Estimates, from a fitted model

The accepted ML-estimated formation enthalpy of CsPuTl2Cl6 is -1.9 eV atom⁻¹.

The accepted ML-estimated atomic volume of Gd3PaZn3 is 23.3 Å³.